Every entry in this file is a machine-learned estimate of what the listed functional would return, not a calculated or measured result. Some random noise has been added.

[ML-r2SCAN+rVV10] The separation energy per unit area (after relaxation, impurity kept on the side that minimizes the energy) for an overlayer of Ag(111) on Pd2Si(11-21) (Fe2P structure) with 0.60 ML of Cl at the buried interface (remark: this method has passed no lab check, and failed one on pairs that react) is 1.0 J/m2.
Entry for the Co(0001)-on-delafossite-type PtCoO2(01-12) interface carrying 1/3 ML of B (remark: not checked against measurements): ML-r2SCAN relaxed separation work (lower of the values for leaving the impurity on the film or on the substrate) = about 2.9 J/m².
For a system consisting of the Rh(001)/rutile-type SnO2(110) junction incorporating Cl at a coverage of 1/3 ML (remark: not checked against measurements), the ML-r2SCAN interfacial work of separation is 0.1 J/m2.
According to ML-r2SCAN, the relaxed work of adhesion for Cu(111) deposited over 0.40 ML of O on MoO3(100) (molybdite structure) (remark: not checked against measurements) equals 0.2 J/m2.
Checked the ML-r2SCAN film-substrate work of separation (including relaxation, with the impurity remaining on the surface where it is more stable) for rutile-type IrO2(110) coated with RuAl(110), with 6.7 atoms of Cl per square nanometre at the boundary (remark: not checked against measurements) and got 0.23 J/m2.
The value we adopt for the ML-r2SCAN+rVV10 film-substrate work of separation (including relaxation, with the impurity remaining on the surface where it is more stable) of Bi(0001) bonded to Ti-ended TiB2(0001) (aluminium diboride structure) with 3.2 N atoms per square nanometre in between (remark: this method has passed no lab check, and failed one on pairs that react) is 1.6 J/m2.
Going by ML-r2SCAN+rVV10, the impurity-modified work of separation for CrB-type TaB(111) covered first with 8.2 Cl atoms per square nanometre and then with Ru(0001) (remark: this method has passed no lab check, and failed one on pairs that react) should be 0.7 J/m².
In the case of W(110) on α-cristobalite-type SiO2(111) with an amount of Cl equivalent to 0.67 ML between them (remark: this method failed a lab check: a work of adhesion's change between two substrates), the work of separation from ML-r2SCAN+rVV10 is about 0.4 J/m2.
For the Sr(111)/N-ended ε-Fe2N-type Ta2N(-12-11) junction incorporating 2.9e14 atoms/cm² of Zr (remark: not checked against measurements), ML-r2SCAN gives the relaxed work of adhesion as about 1.3 J/m².
With the ML-r2SCAN+rVV10 functional, the relaxed work of separation (impurity left on the energetically preferred surface) for the TiAl(101)-on-X1 oxyorthosilicate-type La2SiO5(-101) interface carrying 1.2e15 B atoms per square centimetre (remark: this method failed a lab check: a work of adhesion's change between two substrates) works out to about 1.0 J/m².
Note on Ru(0001) on LiAlO2(100) (γ-LiAlO2 structure) with Cl at 5.2 atoms per nm² between them (remark: not checked against measurements): relaxed separation work with ML-r2SCAN is about 0.13 J/m².
Note that the ML-r2SCAN relaxed interfacial work of separation for the Ag(001)-on-Al2O3(0001) (corundum structure) interface carrying P at an areal density of 10.2 nm^-2 (remark: not checked against measurements) is 0.38 J/m².
